{"compound": "In0.9375Al0.0625As0.1875P0.8125/GaAs0.125Sb0.875 on GaAs(001)", "method": "ML-HSE06 + spin-orbit coupling", "remark": "this method failed a lab check", "CBM of GaAs0.125Sb0.875 relative to In0.9375Al0.0625As0.1875P0.8125 [eV]": 0.3}
{"compound": "In0.125Al0.875As0.625P0.375–AlGaAs (Al fraction 0.875) heterointerface on InP(001)", "method": "ML-HSE06 + spin-orbit coupling", "remark": "this method failed a lab check", "CBM of Al0.875Ga0.125As relative to In0.125Al0.875As0.625P0.375 [eV]": 0.1}
{"compound": "Ge–InAlP (In fraction 0.375) heterointerface on GaAs(110)", "method": "ML-HSE06 + spin-orbit coupling", "remark": "this method failed a lab check", "CBM of In0.375Al0.625P relative to Ge [eV]": 0.1}
{"compound": "Cd0.25Mg0.75S0.3125Se0.6875–In0.8125Al0.1875As0.75Sb0.25 heterointerface on GaSb(001)", "method": "ML-HSE06 + spin-orbit coupling", "remark": "this method failed a lab check", "CBM of In0.8125Al0.1875As0.75Sb0.25 relative to Cd0.25Mg0.75S0.3125Se0.6875 [eV]": -0.7}
{"compound": "HgCdS (Hg fraction 0.4375)–CdSSe (Se fraction 0.375) heterointerface on In0.125Al0.875As(001)", "method": "ML-HSE06 + spin-orbit coupling", "remark": "this method failed a lab check", "CBM of CdS0.625Se0.375 relative to Hg0.4375Cd0.5625S [eV]": 0.5}
{"compound": "Sn/Al0.125Ga0.875P0.8125Sb0.1875 on Al0.6875Ga0.3125P(001)", "method": "ML-HSE06 + spin-orbit coupling", "remark": "this method failed a lab check", "CBM of Al0.125Ga0.875P0.8125Sb0.1875 relative to Sn [eV]": 0.4}
{"compound": "In0.5625Ga0.4375As0.125P0.875–AlAsP (P fraction 0.3125) heterointerface on In0.125Ga0.875As(001)", "method": "ML-HSE06 + spin-orbit coupling", "remark": "this method failed a lab check", "CBM of AlAs0.6875P0.3125 relative to In0.5625Ga0.4375As0.125P0.875 [eV]": 0.0}
{"compound": "ZnSTe (Te fraction 0.625)–ZnCdS (Zn fraction 0.375) heterointerface on Si0.5Ge0.5(001)", "method": "ML-HSE06 + spin-orbit coupling", "remark": "this method failed a lab check", "CBM of Zn0.375Cd0.625S relative to ZnS0.375Te0.625 [eV]": -0.8}